Estimates, from a fitted model

# ML-estimated fundamental gap [eV]; ML-estimated Young's modulus [GPa]
VLiSe2O7: 2.7 67
LiGa0.8In0.2Te2: 1.9 32
Cs2As2PdO6: 2.3 32
Ge3Te3.6SnSe0.4: 0.58 44
CsGe2.76Si0.24As3 [Pmc2_1]: 1.3 36
PtRb2Br3Cl3: 1.9 19
CuInS1.33Se0.67 [I-42d]: 1.3 66
CuZnO2: 1.9 120
La1.5Nd1.5CuGeSe7: 1.8 75
Cs0.4Rb1.6Se: 2.8 17
Ba4.06Ca0.94Au3O9F: 2.4 90
TlBSe2 [R3m]: 1.8 31
Y2Li2B2S7: 3.0 63
Mo0.17W0.83S2: 2.1 100
Sb0.988InN0.012: 0.13 54
Gd0.05Lu0.95FeO3: 2.0 230
LiLaSe4Si: 2.8 48
Ba0.97Hg0.03O2: 3.4 90
SnCsAsS5: 2.3 27
Au2Ba3N4: 0.9 62
Zn3Rb2S4: 3.8 49
SiS2O6: 6.8 54
AlInSr2O5: 4.1 140
FeGa1.02Al1.98: 0.29 180